Ti3V2Sb3N (space group P63/mcm, hexagonal) was studied in ML-r2SCAN meta-GGA, where its predicted bandgap equals 0.0 eV.
Within ML-r2SCAN with HSE06 band edges, VIr3 on 3C-SiC(001) (remark: this method failed a lab check) is found to have a ΦBn of 0.8 eV.
Within ML-HSE06 on a learned potential's paths, Al vacancy hopping in ZnAl16Sn7O32 (space group Pm, monoclinic) (ion charge: 2, path: the easiest) is found to have a migration barrier of 1.9 eV.
IrO2 (110)/GeS (001) was studied in ML-r2SCAN+rVV10 with HSE06 band edges (remark: this method failed a lab check), where its ΦBn equals 1.2 eV.
AlGe2As13Se3S8 (space group P-1) was studied in ML-r2SCAN+rVV10, where its predicted bandgap equals 1.5 eV.
A (101)-oriented surface of Ruddlesden–Popper NaPrTiO4 (from the bulk band edges) was studied in ML-r2SCAN meta-GGA (remark: 4f levels left out), where its VBM depth below vacuum equals 5.2 eV.
Within ML-r2SCAN meta-GGA, the (010) surface of Cu2Ti2O5 (space group C2/c) is found to have a VBM depth below vacuum of 5.4 eV.
Ba3Te2Au6Se4 (space group I41/amd, tetragonal) was studied in ML-r2SCAN+rVV10, where its electron effective mass equals 0.4 m_0.